# Machine-learning estimates for known or invented materials (not first-principles results)

C12H6N18ORb2 in C2/c by ML-DFT (r2SCAN) => electron band mass 16 m_0
MgSr3Si2O8 in P-3m1 by ML-DFT (r2SCAN) => electron band mass 0.4 m_0
Zn4Mg7BaO12 in P-1 by ML-DFT (r2SCAN) => electron band mass 0.4 m_0
C14H14N2O3 in P-1 by ML-DFT (r2SCAN) => electron band mass 7 m_0
BeSm2SrO5 in P1 by ML-DFT (r2SCAN) => electron band mass 1.2 m_0
AmRb3Sb2O6 in P-3m1 by ML-DFT (r2SCAN) => electron band mass 3 m_0
K2Cu(CO3)2 in Fdd2 by ML-DFT (r2SCAN) => electron band mass 13 m_0
In2PtGeS5 in Cmcm by ML-r2SCAN+rVV10 => electron band mass 0.4 m_0
MgMn3Br8 in R-3m by ML-r2SCAN+U+rVV10 => electron band mass 1.9 m_0
Ag2Cd3Br8 in P-1 by ML-r2SCAN+rVV10 => electron band mass 0.3 m_0
In2HgS4 in I-4 by ML-DFT (r2SCAN) => electron band mass 0.18 m_0
In4Al7N11 in Pna21 by ML-DFT (r2SCAN) => electron band mass 0.27 m_0
MgErO3 in P21/c by ML-r2SCAN+U => electron band mass 2.6 m_0
AgCuGa6Se5S5 in P1 by ML-r2SCAN+rVV10 => electron band mass 0.20 m_0
Na2Pt(H2O2)(CN)4 in Cc by ML-DFT (r2SCAN) => electron band mass 0.6 m_0
NaCsSeF6 in P312 by ML-DFT (r2SCAN) => electron band mass 2.6 m_0
AlCsKNaF6 in R-3m by ML-DFT (r2SCAN) => electron band mass 0.5 m_0
CdMg2Se2O in Pnnm by ML-r2SCAN+rVV10 => electron band mass 0.23 m_0
CdCa2N2 in I4/mmm by ML-DFT (r2SCAN) => electron band mass 0.8 m_0
AuTlBr2Cl2 in C2/c by ML-r2SCAN+rVV10 => electron band mass 1.3 m_0
ordered K0.5Li1.5S in C2/m by ML-DFT (r2SCAN) => electron band mass 0.5 m_0
ordered RbGa0.5Al0.5F3 in Fm-3m by ML-r2SCAN+rVV10 => electron band mass 1.2 m_0
Ga6La4O15 in Ima2 by ML-HSE06 with spin-orbit coupling where it matters, over all directions => electron band mass 0.4 m_0
PdRb2ICl3 in Amm2 by ML-r2SCAN+rVV10 => electron band mass 0.9 m_0
Li3SbSe3 in Pna21 by ML-r2SCAN+rVV10 => electron band mass 0.7 m_0
AuTlCsI5 in I4mm by ML-r2SCAN+rVV10 => electron band mass 0.4 m_0
Hg2PuBr8 in P-1 by ML-r2SCAN+rVV10 => electron band mass 19 m_0
Sn2CuLaCaSeS5 in P-1 by ML-r2SCAN+rVV10 => electron band mass 0.5 m_0
PtNaI5 in C2/c by ML-r2SCAN+rVV10 => electron band mass 0.5 m_0
GaCdIO6 in P312 by ML-DFT (r2SCAN) => electron band mass 0.3 m_0
NiHgBaF6 in P-31c by ML-r2SCAN+U => electron band mass 0.7 m_0
TiSc2FeO5N in P-6m2 by ML-r2SCAN+U => electron band mass 4 m_0